Output of a DFT surrogate for known or invented materials (not simulated directly)

[ML-r²SCAN] AsZrSeS [R3m, #160]: resistivity × MFP along the best axis = 16.9 ×10⁻¹⁶ Ω m²
[ML-r²SCAN] Y₃Mo₄Zn₄ [Immm, #71]: resistivity × MFP along the best axis = 12.1 ×10⁻¹⁶ Ω m²
[ML-r²SCAN] La2NiPd [P21/m]: resistivity × MFP along the best axis = 10.7 ×10⁻¹⁶ Ω m²
[ML-r²SCAN] Sc5Te8 [C2/m]: resistivity × MFP along the best axis = 39.9 ×10⁻¹⁶ Ω m²